Estimated by a model fitted to DFT

Within ML-HSE06, indium at a zirconium site beside carbon in place of one oxygen atom in monoclinic ZrO2 [P21/c] (remark: shallow levels aren't counted) is found to have a CBM-referenced depth of ε(0/-3) of 1.97 eV.